Rough figures, taken from calculations and perturbed at random

monoclinic HfO2, complex of the F_i defect and interstitial H at nearest-neighbour separation; approximate HSE06 (remark: F_i–H_i can rearrange into a lower defect); 0/-2 level, VBM-referenced 4.6 eV
wurtzite GaN, complex of substitutional fluorine on the nitrogen sublattice and a tin atom occupying a gallium site; approximate HSE06; ε(+3/+1) − E_V 0.93 eV
monoclinic ZrO2 (space group P21/c), nearest-neighbour pair of Sr at a site normally held by Zr and F at a site normally held by O; approximate HSE06; binding energy evaluated at the conduction band's bottom 1 eV